monoclinic lanthanum tin fluoride (LaSnF7) (space group No. 11) was studied in ML-HSE06 hybrid DFT, where its high-frequency dielectric constant equals 2.1.

Within ML-r²SCAN0, tetragonal Ba2GeO4 (space group No. 139) is found to have a high-frequency dielectric constant of 3.7.

cubic F3MgNa was studied in ML-r2SCAN meta-GGA, where its electronic part of the relative permittivity at the r²SCAN level equals 1.9.

Within ML-r2SCAN meta-GGA, ZnMo6S14Cl10 (space group R3m) is found to have an electronic part of the relative permittivity at the r²SCAN level of 4.6.

Cu2CoTeO6 (space group P-1) was studied in ML-r2SCAN meta-GGA, where its electronic part of the relative permittivity at the r²SCAN level equals 6.1.

LaYWSO9 (space group P21) was studied in ML-r²SCANh, where its high-frequency dielectric constant equals 3.4.

Within ML-r2SCAN meta-GGA, LiDyO2 (space group R-3m) is found to have a high-frequency dielectric constant of 3.6.

orthorhombic CaIn4Mg16O24Zn (space group No. 47) was studied in ML-r2SCAN meta-GGA, where its high-frequency dielectric constant equals 3.4.

Within ML-r2SCAN meta-GGA, monoclinic B6F24Pd2Sn (space group No. 12) is found to have a high-frequency dielectric constant of 2.2.

Within ML-HSE06 hybrid DFT, Li2AlBO4 (space group Amm2) is found to have a high-frequency dielectric constant of 2.6.

hexagonal O6Sb2Sr (space group No. 193) was studied in ML-r2SCAN meta-GGA, where its high-frequency dielectric constant equals 3.2.

tetragonal CaF2S2Sr2 (space group No. 115) was studied in ML-r²SCAN and r²SCAN+rVV10, where its high-frequency dielectric constant equals 3.7.

Within ML-r2SCAN meta-GGA, Fe2HfGe (space group Fm-3m) is found to have an electronic part of the relative permittivity at the r²SCAN level of 25.

Within ML-HSE06, on the structure from r²SCAN+rVV10, orthorhombic OSTe (space group No. 19) is found to have an electronic contribution to the relative permittivity at the HSE06 level of 6.3.

Within ML-HSE06 hybrid DFT, triclinic F3H4NZn (space group No. 1) is found to have a high-frequency dielectric constant of 2.1.

Ac2CuInS5 (space group Pnma) was studied in ML-r2SCAN meta-GGA, where its high-frequency dielectric constant equals 7.6.

monoclinic rubidium lithium oxide (RbLiO) (space group No. 8) was studied in ML-r2SCAN meta-GGA, where its high-frequency dielectric constant equals 3.0.

Within ML-r2SCAN meta-GGA, rhombohedral cesium rubidium mercury fluoride (Cs2RbHgF5) (space group No. 166) is found to have a high-frequency dielectric constant of 2.4.

Within ML-HSE06 hybrid DFT, cubic indium titanium iridium oxide (In7TiIrO8) (space group No. 216) is found to have a high-frequency dielectric constant of 6.4.

triclinic Ge3O16Zn4Zr3 (space group No. 2) was studied in ML-r2SCAN meta-GGA, where its electronic part of the relative permittivity at the r²SCAN level equals 4.0.

Mg3W2O9 (space group P1) was studied in ML-HSE06 hybrid DFT, where its high-frequency dielectric constant equals 3.6.

Within ML-HSE06 hybrid DFT, rhombohedral NaPuSSe (space group No. 160) is found to have a high-frequency dielectric constant of 5.6.

Within ML-r²SCAN+U and HSE06, Ca2YVO7 (space group Cm) is found to have a high-frequency dielectric constant of 3.2.

trigonal indium scandium fluoride (InSc2F9) (space group No. 150) was studied in ML-HSE06 hybrid DFT, where its high-frequency dielectric constant equals 2.0.

orthorhombic CaSScTe2Tl (space group No. 63) was studied in ML-HSE06 hybrid DFT, where its high-frequency dielectric constant equals 9.

Within ML-r2SCAN meta-GGA, orthorhombic Rb2Se2Te (space group No. 36) is found to have an electronic part of the relative permittivity at the r²SCAN level of 6.3.

Within ML-r²SCAN and r²SCAN+rVV10, cubic cesium magnesium chloride (CsMgCl3) (space group No. 221) is found to have a high-frequency dielectric constant of 2.9.

LiYTe2 (space group P-3m1) was studied in ML-HSE06 hybrid DFT, where its high-frequency dielectric constant equals 7.2.

orthorhombic Ba-Sr-Bi compound Ba2SrBi2 (space group No. 72) was studied in ML-r2SCAN meta-GGA, where its electronic part of the relative permittivity at the r²SCAN level equals 9.

monoclinic Cu2HgS2SiTe2 (space group No. 5) was studied in ML-r²SCANh, where its high-frequency dielectric constant equals 9.

CsTh2Sb3 (space group P21/m) was studied in ML-HSE06 hybrid DFT, where its high-frequency dielectric constant equals 11.

Within ML-PBEsol+U, Ba2AlIrO6 (space group P-1) is found to have a high-frequency dielectric constant of 8.